Rough figures, taken from calculations and perturbed at random

[approximate HSE06] GaN (gallium nitride), aluminum–lithium complex (AlGa–LiGa): charge-state transition level (+/0) referenced to the VBM = 0.27 eV